Estimates for ideal, clean interfaces

{"formula": "orthorhombic CaTi2O4(010) on top of hexagonal Ru(10-10)", "xc": "ML-predicted r²SCAN+rVV10", "interface separation energy [J m⁻²]": 2.9}
{"formula": "rhombohedral PdCoO2(0001) on top of enargite-type Cu3PSe4(010)", "xc": "ML-predicted r²SCAN+rVV10", "remark": "this method failed a lab check: work of separation", "interface separation energy [J m⁻²]": 2.5}
{"formula": "Cmcm CaAg(010) on Cmcm TiSi2(021)", "xc": "ML-predicted r²SCAN+rVV10", "interface separation energy [J m⁻²]": 1.8}
{"formula": "tetragonal FeNi(100) on top of tetragonal CuGaS2(110)", "xc": "ML-predicted r²SCAN+rVV10", "remark": "this method failed a lab check: work of separation", "interface separation energy [J m⁻²]": 2}